ML estimates for real and hypothetical materials (not simulated directly):

| formula | functional | remark | result |
|---|---|---|---|
| interface of β-Al0.75In0.25GaO3 with β-Al1.25In0.25Ga0.5O3 on β-Ga2O3(010) | an ML model of a dielectric-dependent hybrid + spin-orbit coupling | this method failed a lab check | valence band discontinuity ΔE_v (positive if higher in β-Al0.75In0.25GaO3) 0.15 eV |
| interface of PbTiO3 with BaTiO3 on CaZrO3(001) | an ML model of a dielectric-dependent hybrid + spin-orbit coupling | this method failed a lab check | valence band discontinuity ΔE_v (positive if higher in PbTiO3) 0.87 eV |